Surrogate-model predictions

Lu$_{2}$Si$_{2}$O$_{7}$(110) on top of MoO$_{3}$(100) by ML-predicted r2SCAN+rVV10 => work of separation 0.45 J/m²
WO$_{3}$(001) on top of LaN(100) by ML-predicted r2SCAN+rVV10 => work of separation 1.15 J/m²
ZrSiS(001) on top of K$_{2}$MgH$_{4}$(001) by ML-predicted r2SCAN+rVV10 (remark: this method failed a lab check: work of separation) => work of separation 0.32 J/m²
Ta$_{5}$B$_{6}$(010) on top of YB$_{4}$(001) by ML-predicted r2SCAN+rVV10 => work of separation 3.37 J/m²
YZn(110) on top of trigonal GeO$_{2}$(01$\bar{1}$1) by ML-predicted r2SCAN+rVV10 (remark: this method failed a lab check: work of separation) => work of separation 3.46 J/m²
NiSb$_{2}$(010) on top of BiGaO$_{3}$(001) by ML-predicted r2SCAN+rVV10 (remark: this method failed a lab check: work of separation) => work of separation 0.64 J/m²
Pt(001) in contact with BeAl$_{2}$O$_{4}$(101) by ML-predicted r2SCAN+rVV10 (remark: this method failed a lab check: a work of adhesion's change between two substrates) => work of separation 1.72 J/m²
Fm-3m NiSi2(111) on Fd-3m Bi2Ir2O7(111) by ML-predicted r2SCAN+rVV10 => work of separation 3.48 J/m²
CuPd(110) in contact with RuO$_{2}$(110) by ML-predicted r2SCAN+rVV10 (remark: this method has passed no lab check, and failed one on pairs that react) => work of separation 1.79 J/m²
I4/mmm In(110) on I41/a SrMoO4(001) by ML-predicted r2SCAN+rVV10 (remark: this method failed a lab check: work of separation) => work of separation 0.36 J/m²
P4/mmm PdHg(110) on Fm-3m CaF2(111) by ML-predicted r2SCAN+rVV10 (remark: this method failed a lab check: work of separation) => work of separation 0.3 J/m²
In(001) on top of PtSn$_{2}$(111) by ML-predicted r2SCAN+rVV10 => work of separation 1.05 J/m²
ZrRu(100) on top of Ta$_{2}$C(10$\bar{1}$0) by ML-predicted r2SCAN+rVV10 => work of separation 6.11 J/m²
VTc(111) on top of cubic TaN(100) by ML-predicted r2SCAN+rVV10 => work of separation 3.73 J/m²
PdSb$_{2}$(110) on top of CoSb$_{3}$(110) by ML-predicted r2SCAN+rVV10 (remark: this method failed a lab check: work of separation) => work of separation 1.73 J/m²
FePt(100) on top of CaCl$_{2}$(100) by ML-predicted r2SCAN+rVV10 (remark: this method failed a lab check: work of separation) => work of separation 0.71 J/m²
Pa(110) on top of Cr$_{5}$B$_{3}$(001) by ML-predicted r2SCAN+rVV10 => work of separation 5.08 J/m²
SrV$_{2}$O$_{6}$(100) on top of PbS(111) by ML-predicted r2SCAN+rVV10 => work of separation 0.34 J/m²
InSb(100) on top of GaP(110) by ML-predicted r2SCAN+rVV10 => work of separation 0.7 J/m²
Pm-3m ScAl3(111) on P-6m2 MoC(10-10) by ML-predicted r2SCAN+rVV10 => work of separation 3.69 J/m²
P63/mmc Re(0001) on P-3m1 ZrSe2(0001) by ML-predicted r2SCAN+rVV10 (remark: this method failed a lab check: work of separation) => work of separation 1.35 J/m²
Gd$_{2}$BiO$_{2}$(103) on top of HfRu(100) by ML-predicted r2SCAN+rVV10 => work of separation 2.84 J/m²
Cr(110) in contact with Li$_{3}$PO$_{4}$(010) by ML-predicted r2SCAN+rVV10 (remark: this method failed a lab check: a work of adhesion's change between two substrates) => work of separation 1.01 J/m²
CuInS$_{2}$(110) on top of Rb$_{3}$AuO(110) by ML-predicted r2SCAN+rVV10 => work of separation 0.92 J/m²